All results below come from a machine-learned surrogate that estimates what the named method would give; none is a calculation or measurement. Some random noise has been added.

As for a layer of Fe(110) on a substrate of Zr-terminated aluminium diboride-structured ZrB2(0001) with oxygen at a dose of 1.2e15 cm^-2 sandwiched between them (remark: not checked against measurements), the film-substrate work of separation (including relaxation, with the impurity remaining on the surface where it is more stable) with estimated r²SCAN comes out at 0.9 J m-2.
In the case of a Cr–Mo defect pair (Cr_Ga–Mo_i) in monoclinic gallium sesquioxide, the binding energy (positive if they attract) (between neutral defects) from estimated HSE is 2.0 eV.
Note that the estimated r²SCAN energy of segregation (dopant at the optimal interface site minus dopant in the semiconductor) for the hydrogen interstitial where Y2In meets Si(111) (remark: an idealized interface) is -1.1 eV.
For the TiAl(101)/HfO2(110) (polar orthorhombic hafnia type) junction incorporating hydrogen at 6.2 atoms per nm² (remark: not checked against measurements), the relaxed separation work (lower of the values for leaving the impurity on the film or on the substrate) expected from estimated r²SCAN is 1.1 J m-2.
Note on the scandium self-interstitial next to iron in an interstitial position (Sc_i–Fe_i) in cubic scandium(III) oxide: binding energy for neutral defects (> 0 is attractive) with estimated HSE is about -0.3 eV.
The entry for TaN(110) (rock salt type) coated with Pb(001), with nitrogen impurities at 1.0e15 cm⁻² at the boundary (remark: this method has passed no lab check, and failed one on pairs that react) records the estimated r²SCAN+rVV10 separation energy per unit area (after relaxation, impurity kept on the side that minimizes the energy) as about 0.2 J m-2.
The association energy (neutral defects, positive means attraction) that estimated HSE assigns to the Ag_Y-Zn_i complex in cubic yttrium oxide (Ia-3, cubic) is 6.9 eV.
Estimated HSE predicts the incremental binding energy (separate cluster and interstitial minus the combined complex, all neutral) for a monovacancy with four Zn substituted in its first shell in diamond-cubic Ge (Fd-3m) after capturing platinum at an interstitial site to be 2.2 eV.
For reference, the estimated r²SCAN+rVV10 relaxed work of separation (impurity left on the energetically preferred surface) for Cu(001) on valentinite-structured Sb2O3(100) with 3.0e14 atoms/cm² of carbon trapped beneath the film (remark: this method failed a lab check: a work of adhesion's change between two substrates) is 0.54 J m-2.
With the estimated HSE functional, the binding energy (positive means attraction) for neutral defects for a Pt–Pd defect pair (Pt_Mo–Pd_i) in 2H-molybdenum(IV) sulfide works out to 1.5 eV.
If you need the interfacial work of separation for Cu(111) on N-terminated TaN(0001) (tungsten carbide type) with chlorine at a coverage of 1/3 ML between them (remark: not checked against measurements), estimated r²SCAN gives 0.2 J m-2.
For the relaxed work of separation for TiSi-terminated Mn5Si3-structured Ti5Si3(10-11) coated with Ag(111), with an amount of oxygen equivalent to 1/2 ML at the boundary (remark: not checked against measurements), the estimated r²SCAN value is 0.9 J m-2.
The estimated HSE result for the pair binding energy for neutral pair from neutral constituents (> 0 is attractive) of interstitial Mo next to interstitial Ta in diamond-cubic Ge (Fd-3m) is 1.6 eV.
Next is a substitutional aluminum atom at the Ta/SiGe(110) interface (remark: an idealized interface), where estimated r²SCAN puts the minimum segregation energy (interface minus semiconductor interior, at the most favourable site) at -1.1 eV.
Estimated HSE predicts the interstitial trapping energy (energy before capture minus energy after, neutral charge states throughout) for the titanium interstitial held at a vacancy decorated with four Te on adjacent substitutional sites in diamond-cubic Ge (Fd-3m) to be 1.37 eV.
For O-terminated delafossite-structured PdCoO2(0001) coated with Ru(0001), with boron at 1/4 monolayer coverage at the boundary (remark: this method has passed no lab check, and failed one on pairs that react), we find the estimated r²SCAN+rVV10 impurity-modified work of separation to be 3.66 J m-2.
In estimated r²SCAN, the work of separation (relaxed, with the impurity staying on whichever surface gives the lower energy) associated with the Pd(111)-on-wolframite-structured ZnWO4(010) interface carrying 2.2 atoms/nm² of aluminum (remark: not checked against measurements) is about 1.0 J m-2.
Next is the (Cu_i + Co_Si) complex in zinc blende Si0.5Ge0.5 (atomically ordered alloy), where estimated HSE puts the binding energy Eb (neutral pair from neutral constituents, energy released on pairing) at 1.9 eV.
